The following values are all machine-learning estimates of the named functional's results, rather than calculations or measurements. Some random noise has been added.

In the estimated HSE06 description of the boron–palladium complex (B$_{i}$–Pd$_{i}$) in β-Si$_3$N$_4$ (P6$_3$/m), the binding energy E$_b$ (neutral pair from neutral constituents, positive = bound) is 2.0 eV.
System: C on Cd's site next to interstitial Ni in zinc-blende CdTe (F-43m); functional: estimated HSE06; association energy (> 0 is attractive) for neutral defects: 1.6 eV.
For the Rh (111)/LaPO$_{4}$ (010) interface with 11.6 atoms of C per square nanometre (remark: not checked against measurements), the estimated r2SCAN interfacial work of separation (both surfaces relaxed, impurity retained by the one that binds it more strongly) is 0.1 J/m^2.
As for the defect in Ge made by adding an extra vanadium atom between lattice sites to a vacancy with four C on neighbouring lattice sites, the capture energy (drop in energy on adding one neutral interstitial to the neutral cluster) with estimated HSE06 comes out at about 4.2 eV.
In the estimated r2SCAN description of an extra C atom between lattice sites at the interface of Y (hcp) on Ge (001) (remark: an idealized interface), the interface segregation energy (referenced to the dopant inside the semiconductor, negative if the best interface site attracts it) is about -3.2 eV.
The estimated HSE06 association energy for neutral defects (energy released on pairing) for Br at a substitutional site neighboring an interstitial vanadium atom in diamond-cubic germanium is 2.18 eV.
When the (Sc_Ce–Au_i) defect complex in ceria (CeO2) (No. 225) is treated with estimated HSE06, the binding energy for neutral pair from neutral constituents (energy released on pairing) is 1.44 eV.
Applied to W on Si's site next to interstitial N in zinc-blende SiGe (F-43m, an ordered alloy), estimated HSE06 gives the binding energy Eb for neutral pair from neutral constituents (positive = bound) as 2.09 eV.
As for a pair made of a vacancy on the Si sublattice and Mg on the Si site in zircon-type ZrSiO$_4$, the binding energy (neutral pair from neutral constituents, positive = bound) with estimated HSE06 comes out at 3.0 eV.
When Cr (110)/VSi-terminated V$_{3}$Si (001) with 1.4e15 S atoms per square centimetre between film and substrate (remark: not checked against measurements) is treated with estimated r2SCAN, the relaxed adhesion energy (work per area to split the interface, minimized over which surface keeps the impurity) is 1.9 J/m^2.
In the case of a Bi-for-Si substitution paired with a Nb interstitial defect (Bi_Si–Nb_i) in zincblende Si0.5Ge0.5 (an ordered alloy), the binding energy (positive if they attract) (between neutral defects) from estimated HSE06 is about -0.07 eV.
For an adsorbed Zr atom in the first coordination shell of a single Ag atom replacing Mo in ML MoS$_{2}$ (remark: all defects neutral), the defect-pair binding energy at the estimated HSE06 level of theory is 5.6 eV.
